- C4H10N2(001) surface [P2_1/c, monoclinic]: ML-r2SCAN adsorption energy of O by r2SCAN 2.02 eV
- GaN(0001)/ScNi interface: ML-r2SCAN with HSE06 band edges (remark: this method failed a lab check) electron barrier 0.68 eV
- CrCsP2Se4S3 [C2, monoclinic]: ML-HSE06+D3 estimated band gap 2.70 eV
- BeSn2Sb2 [R-3m]: ML-r2SCAN+rVV10 formation energy 0.09 eV/atom
- Ba2La4Te5S4O29 [I4mm]: ML-r2SCAN electronic permittivity 3.54
- Mn3Rb2S4 [Ibam, orthorhombic]: ML-r2SCAN+rVV10 electron effective mass 5.2 m_e
- a-Si28.23Al3.83Y2.09Ta0.7O61.24N3.91: ML-HSE06 (remark: a learned potential made the glass) estimated gap with tail states 5.17 eV
- BeMgSe2 [I-42d, tetragonal], N atom occupying a Se lattice site: an ML model of the study of a defect (r2SCAN, against HSE06's band edges) (remark: further charges may be stable) defect's formation energy in mid-gap, under the growth that favours it 1.66 eV
- Ag2RaO4 [I4_1/a, tetragonal], evaluated at temperature T = 300 K: ML-r2SCAN isotopically pure lattice thermal conductivity 8.4 W/(m K)
- Cd0.5625Zn0.4375Se/Ga0.125Al0.875As heterojunction (substrate: GaAs(001)): ML-HSE06 + SOC (remark: this method failed a lab check) hole barrier from the first layer into the second -0.34 eV
- Hg2P3Cl [C2/c], O on Cl's site: ML-r2SCAN with HSE06 band edges (remark: further charges may be stable) transition level above valence band (0/-1) 0.76 eV
- a-Al-Si-Ta-O (cation ratio Al:Si:Ta = 49:43:8): an ML model of a learned potential density 2.95 g/cm³
- Ni4Mn [I4/m, tetragonal]: ML-r2SCAN estimated band gap 0.00 eV
- Mn6CaAs4(10-10) surface [P-6m2, hexagonal]: ML-r2SCAN surface energy 0.93 J/m2
- Sn6Au3Al2 [R-3m]: ML-r2SCAN bulk modulus 69 GPa
- Cu3Ag2Se4 [Ibam, orthorhombic]: ML-r2SCAN estimated band gap 0.00 eV
- GaS(0001)/BaGeO3(001) heterostructure: ML-r2SCAN+rVV10 with HSE06 band edges valence offset (film less substrate) 0.81 eV
- PdAs [P6_3/mmc, hexagonal]: ML-r2SCAN bulk modulus 134 GPa
- amorphous SiO2/HfO2 with a mixed-oxide dipole layer (75% Ac, 25% Nb): ML-r2SCAN (remark: a learned potential made the glass; this method failed a lab check; the HfO2 is largely crystalline) threshold shift -0.502 V
- Ga4Ba7Sb9 [Pmmn, orthorhombic]: ML-r2SCAN+rVV10 formation energy -0.97 eV/atom
- In3Ni2Y3 [P-62m, hexagonal]: ML-r2SCAN plasma frequency 4.00 eV
- In0.125Ga0.875As0.1875P0.8125/In0.25Al0.75As0.3125P0.6875 heterojunction (substrate: GaP(001)): ML-HSE06 + SOC (remark: this method failed a lab check) electron barrier from the first layer into the second -0.46 eV
- Al8Te8SeS3 [P2221], Al migration by the interstitial mechanism, charge: 1, path: the easiest: ML-HSE06 on a learned potential's paths migration barrier 0.93 eV
- Pb(001) on GaPO4(01−12) (berlinite structure): ML-r2SCAN+rVV10 with HSE06 band edges electron barrier 2.33 eV
- monolayer GaTe on Ti3C2Cl2: ML-r2SCAN+rVV10 with HSE06 band edges (remark: this method failed a lab check) electron barrier 1.04 eV
- Tl in W at 550 K: ML-r2SCAN free energy of segregation to grain boundaries -1.90 eV
- a-SiO2/Mg3In interface: ML-r2SCAN (remark: a learned potential made the glass) unrelaxed work of separation 0.95 J/m²
- Fe2Nb2Ca [I4/mmm, tetragonal]: ML-r2SCAN formation energy 0.21 eV/atom
- Rb3Gd2ScO6 [P3]: ML-HSE06 estimated band gap 4.67 eV
- MoYBaKO6 [F-43m, cubic]: ML-r2SCAN hole mass 2.45 m_e
- amorphous Ge48Sb12S40: ML-HSE06 (remark: a learned potential made the glass) estimated gap without tail states 1.65 eV
- BeTe(110)/YCu5 interface: ML-r2SCAN interface energy 0.07 J/m²